Predictions of a model fitted to DFT for materials that may not exist (not simulated directly)

Calculations on the neutral calcium vacancy (VCa) in tetragonal Pt₂CaSb₂ (#139) (Ca-rich) with ML-DFT (r2SCAN) yield a formation enthalpy of 2.7 eV.
With ML-DFT (r2SCAN), we obtain for the neutral gold vacancy (VAu) in trigonal Au₄Sc₆B₉ (#156) (Au-rich) a formation enthalpy of 1.0 eV.